Machine-learning estimates, not calculations

alpha-quartz GeO2 (space group P3121), Ag on Ge's site next to La on Ge's site / surrogate HSE06 / binding energy of the complex for Fermi energy at mid-gap (energy released on pairing) 0.67 eV
hexagonal La2O3, C(La)-S(O) associate / ML-predicted HSE06 / binding energy of the complex for (C(La)–S(O))^{•••••••} formed from C(La)^{•} + S(O)^{••••••} (energy released on pairing) 2.12 eV
polar orthorhombic HfO2 (space group Pca2_1, no. 29), Sr(Hf)-Be(i) associate / ML-HSE06 / binding energy of the complex for (Sr(Hf)–Be(i))^{••} formed from Sr(Hf)^{×} + Be(i)^{••} (energy released on pairing) 0.35 eV
cubic In2O3, Cu(In)-Mn(In) associate / ML-estimated HSE06 (remark: shallow levels aren't counted) / ε(−1/0) − Ev 1.62 eV
monoclinic ZrO2 (space group P21/c), Si on Zr's site next to interstitial Li / ML-predicted HSE06 / binding energy of the complex for Fermi level at the host's own trapped hole's level (energy released on pairing) 0.22 eV
2H-MoS2 (space group P6_3/mmc, no. 194), Mg(Mo)-H(i) associate / ML-predicted HSE06 / binding energy of the complex for (Mg(Mo)–H(i))′′ formed from Mg(Mo)′′ + H(i)^{×} (energy released on pairing) 1.37 eV
wurtzite GaN (space group P6_3mc, no. 186), Cd(Ga)-K(i) associate / ML-predicted HSE06 (remark: shallow levels aren't counted) / ε(0/+1) − Ev 0.05 eV
zircon (ZrSiO4), Sc(Si)-Sn(Zr) associate / estimated HSE06 (remark: shallow levels aren't counted) / ε(−1/0) − Ev 0.8 eV